Surrogate-model predictions for known or invented materials

When the Zn (0001)–baryte-structured BaSO₄ (001) interface is calculated with ML-r2SCAN+rVV10 (remark: this method failed a lab check), the work of adhesion (at most twice the metal's surface energy) is 0.361 J/m². We ran ML-r2SCAN+rVV10 on the Pd (001)–Hf-terminated orthorhombic perovskite-structured SrHfO₃ (101) interface (remark: this method failed a lab check) and found that its work of adhesion (at most twice the metal's surface energy) is 1.62 J/m². When Au(001) on Y2Si2O7(111) (thortveitite structure) is calculated with ML-r2SCAN+rVV10 (remark: this method failed a lab check), the work of adhesion (at most twice the metal's surface energy) is 0.69 J/m². When the Au (111)–SrO-terminated cubic perovskite-structured SrTiO₃ (001) interface is calculated with ML-r2SCAN+rVV10 (remark: this method failed a lab check), the work of adhesion (at most twice the metal's surface energy) is 0.77 J/m². When the Tl (0001)–SiC (110) (zinc blende type) interface is calculated with ML-r2SCAN+rVV10 (remark: this method failed a lab check), the work of adhesion (at most twice the metal's surface energy) is 0.90 J/m². We ran ML-r2SCAN+rVV10 on the Ba (110)–FeB-structured TiSi (110) interface (remark: this method failed a lab check) and found that its work of adhesion (at most twice the metal's surface energy) is 0.79 J/m². We ran ML-r2SCAN+rVV10 on the Cr (110)–Li-terminated γ-LiAlO2-structured LiAlO₂ (101) interface (remark: this method failed a lab check) and found that its work of adhesion (at most twice the metal's surface energy) is 1.03 J/m². When the Ni (111)–wurtzite-structured AlN (112̄0) interface is calculated with ML-r2SCAN+rVV10 (remark: this method failed a lab check), the work of adhesion (at most twice the metal's surface energy) is 2.30 J/m². When the Mo (110)–BN (110) (zinc blende type) interface is calculated with ML-r2SCAN+rVV10 (remark: this method failed a lab check), the work of adhesion (at most twice the metal's surface energy) is 2.72 J/m². We ran ML-r2SCAN+rVV10 on the Ru (0001)–Ru-terminated caesium chloride-structured RuSi (111) interface (remark: this method failed a lab check) and found that its work of adhesion (at most twice the metal's surface energy) is 4.33 J/m². We ran ML-r2SCAN+rVV10 on the Ba (110)–BN (0001) (layered boron nitride type) interface (remark: this method failed a lab check) and found that its work of adhesion (at most twice the metal's surface energy) is 0.322 J/m². When CuZn(110) on Mo-ended MoC(0001) (tungsten carbide structure) is calculated with ML-r2SCAN+rVV10 (remark: this method failed a lab check), the work of adhesion (at most twice the metal's surface energy) is 3.26 J/m². We ran ML-r2SCAN+rVV10 on the V (110)–scheelite-structured PbWO₄ (101) interface (remark: this method failed a lab check) and found that its work of adhesion (at most twice the metal's surface energy) is 1.51 J/m². We ran ML-r2SCAN+rVV10 on the Hf (0001)–rock salt-structured KCl (110) interface (remark: this method failed a lab check) and found that its work of adhesion (at most twice the metal's surface energy) is 0.60 J/m². We ran ML-r2SCAN+rVV10 on the Zn (0001)–FeB-structured TiB (101) interface (remark: this method failed a lab check) and found that its work of adhesion (at most twice the metal's surface energy) is 1.16 J/m². When the Ir (111)–orthorhombic perovskite-structured YAlO₃ (001) interface is calculated with ML-r2SCAN+rVV10 (remark: this method failed a lab check), the work of adhesion (at most twice the metal's surface energy) is 1.62 J/m².